Learned estimates of DFT results for possibly hypothetical materials.

| Compound | Space group | Theory | Remark | Highest-frequency Γ mode without LO–TO splitting [1/cm] |
|---|---|---|---|---|
| LaYNb2O8 | P21/c | ML-HSE06 | without LO-TO splitting | 850 |